Estimates, from a fitted model

compound | ML-estimated fundamental gap [eV]
Mg0.5Ga1.5O3 (magnesium gallium oxide) 5.23
K1.9Rb0.1PtBr4 1.87
ZnF6C3.9Nb0.1O6 3.79
hexagonal Sr4OBr5.4Cl0.6 (P63mc) 5.93
TaClO2 3.74
Cs3VO4 4.05
Fe2S3 (iron sulfide) 0.82
Cs1.96Rb0.04InAgCl6 3.38
HfSe5 (hafnium selenide) 0.71
Cs2SrV2O7 (cesium strontium vanadium oxide) 3.33
SbBi(SO4)2 3.78
cubic Zn2YTaSe6 (zinc yttrium tantalum selenide) (Fm-3m) 1.10
Ho4N6O21 4.52
FeDy2S4 (I-4) 1.28
HfPN3 3.40
SrBrI 5.54